Task: estimate the ML-DFT-r2SCAN result for the neutral Vac_{Rh} defect in Y3SrRh8 (R3m) (Rh-rich conditions).
Answer: E_f 1.77 eV

Q: What does ML-DFT-r2SCAN give for a neutral Se vacancy in LaSbO2Se (Cmcm) (Se-rich)?
A: The E_f is 3.13 eV.

Task: estimate the ML-r2SCAN+U result for the neutral Vac_{O} defect in manganese metasilicate (C2/c) (O-rich conditions).
Answer: E_f 5.66 eV

Q: What does ML-DFT-r2SCAN give for a neutral Os vacancy in OsIr7Al8 (Pm-3m) (Os-rich)?
A: The E_f is 0.63 eV.

Task: estimate the ML-DFT-r2SCAN result for the neutral Vac_{Sc} defect in Ho4Hf2Sc4Ir5Rh5 (R3) (Sc-rich conditions).
Answer: E_f 3.38 eV

Task: estimate the ML-DFT-r2SCAN result for the neutral Vac_{Ta} defect in TaYO4 (I41/amd) (Ta-rich conditions).
Answer: E_f 16.02 eV

Q: What does ML-DFT-r2SCAN give for the neutral Vac_{N} defect in Ba3GaTiN4 (C2/c) (N-rich conditions)?
A: The E_f is 2.72 eV.

Q: What does ML-DFT-r2SCAN give for the neutral Vac_{Si} defect in Y4Mn2Nb2Si5 (P4mm) (Si-rich conditions)?
A: The E_f is 2.93 eV.

Q: What does ML-DFT-r2SCAN give for the neutral Vac_{Co} defect in Co4InGe3 (P4/nmm) (Co-rich conditions)?
A: The E_f is -0.04 eV.

Q: What does ML-DFT-r2SCAN give for the neutral Vac_{Ag} defect in Ag3TeSe (R32) (Ag-rich conditions)?
A: The E_f is 0.40 eV.

Q: What does ML-DFT-r2SCAN give for a neutral Ga vacancy in GaRhSi (Pnma) (Ga-rich)?
A: The E_f is 0.96 eV.

Q: What does ML-r2SCAN+rVV10 give for the neutral Vac_{Se} defect in Sr2Al2Se5 (Pbca) (Se-rich conditions)?
A: The E_f is 3.29 eV.

Q: What does ML-DFT-r2SCAN give for a neutral O vacancy in CuFe5O8 (F-43m) (O-rich)?
A: The E_f is 3.56 eV.

Q: What does ML-DFT-r2SCAN give for the neutral Vac_{N} defect in HfIrTiN (P4/nmm) (N-rich conditions)?
A: The E_f is 3.67 eV.

Q: What does ML-r2SCAN+rVV10 give for the neutral Vac_{S} defect in SrHgPtS4 (P63/mmc) (S-rich conditions)?
A: The E_f is 1.45 eV.

Task: estimate the ML-DFT-r2SCAN result for the neutral Vac_{O} defect in Ca4Hf3O10 (Cmce) (O-rich conditions).
Answer: E_f 6.84 eV

Task: estimate the ML-DFT-r2SCAN result for the neutral Vac_{O} defect in CsScO3 (Ibca) (O-rich conditions).
Answer: E_f 0.78 eV

Q: What does ML-DFT-r2SCAN give for the neutral Vac_{Cd} defect in TiAu2Cd5 (Immm) (Cd-rich conditions)?
A: The E_f is 0.55 eV.

Task: estimate the ML-DFT-r2SCAN result for the neutral Vac_{Sr} defect in Sr3Al4O9 (P-1) (Sr-rich conditions).
Answer: E_f 10.02 eV

Q: What does ML-DFT-r2SCAN give for the neutral Vac_{O} defect in La4FeSi5O18 (Pm) (O-rich conditions)?
A: The E_f is 1.09 eV.

Q: What does ML-DFT-r2SCAN give for the neutral Vac_{Ti} defect in Ca3Ti5SnN10 (Cc) (Ti-rich conditions)?
A: The E_f is 8.01 eV.

Task: estimate the ML-DFT-r2SCAN result for a neutral O vacancy in CaRh2O4 (Pnma) (O-rich).
Answer: E_f 3.29 eV

Q: What does ML-DFT-r2SCAN give for the neutral Vac_{Ga} defect in TiPdPtGa (I-4m2) (Ga-rich conditions)?
A: The E_f is 1.88 eV.

Task: estimate the ML-DFT-r2SCAN result for the neutral Vac_{Pt} defect in Y6PtSe3S2 (C2/m) (Pt-rich conditions).
Answer: E_f 3.20 eV